Source of all values: a machine-learned model estimating the named method's output, not calculations or measurements. Some random noise has been added.

According to ML-r2SCAN+rVV10, the relaxed separation work for the interface between TiN(001) and MgO(110) (rock salt type) containing C at 9.4 atoms per nm² (remark: this method failed a lab check: a work of adhesion's change between two substrates) equals 1.3 J m-2.
Within ML-r2SCAN+rVV10, the work of separation after relaxation for Sn(100) deposited over C at 0.81 monolayer coverage on Si3N4(0001) (β-silicon nitride structure) (remark: this method failed its lab check) comes to 0.4 J m-2.
Based on ML-r2SCAN+rVV10, the work of adhesion (energy per area to part the interface into relaxed surfaces, leaving the impurity where the energy is lower) for Fe(110)/WO3(001) (monoclinic tungsten trioxide type) with O at 3.7 atoms per nm² between film and substrate (remark: this method failed a lab check: a work of adhesion's change between two substrates) is estimated at about 1.2 J m-2.
Estimated work of separation (relaxed, with the impurity staying on whichever surface gives the lower energy) for the interface between Tl(0001) and ZrC(001) (rock salt type) containing Al impurities at 4.9e14 cm⁻² (remark: this method has passed no lab check, and failed one on pairs that react) (ML-r2SCAN+rVV10): 1.2 J m-2.
As for Na(110)/Si-terminated CoSi(111) (FeSi type) with 10.6 atoms/nm² of H between film and substrate (remark: not checked against measurements), the relaxed separation work with ML-r²SCAN comes out at 1.0 J m-2.
Method: ML-r²SCAN; property: relaxed adhesion energy (work per area to split the interface, minimized over which surface keeps the impurity); structure: the Au(001)-on-IrO2(101) (rutile type) interface carrying 1.3e15 Mg atoms per square centimetre (remark: not checked against measurements); value: about 2.6 J m-2.
Based on ML-r2SCAN+rVV10, the work of separation (relaxed, with the impurity staying on whichever surface gives the lower energy) for the interface between Nb(110) and HfSi(210) (FeB type) containing H at an areal density of 8.5 nm^-2 (remark: this method has passed no lab check, and failed one on pairs that react) is estimated at about 3.3 J m-2.
Checked the ML-r2SCAN+rVV10 relaxed separation work (lower of the values for leaving the impurity on the film or on the substrate) for Sn(100) on Al-terminated V2AlC(0001) (211 MAX type) with 2.6 Si atoms per square nanometre between them (remark: this method has passed no lab check, and failed one on pairs that react) and got about 1.5 J m-2.
Based on ML-r²SCAN, the work of adhesion (energy per area to part the interface into relaxed surfaces, leaving the impurity where the energy is lower) for Fe(110) on CaO(001) (rock salt type) with Cr at an areal density of 8.8 nm^-2 between them (remark: not checked against measurements) is estimated at about 2.3 J m-2.
ML-r2SCAN+rVV10 puts the relaxed separation energy per unit area for ZrO2(001) (tetragonal zirconia structure) coated with Ta(110), with Zr at a dose of 1.2e15 cm^-2 at the boundary (remark: this method failed a lab check: a work of adhesion's change between two substrates) at 2.81 J m-2.
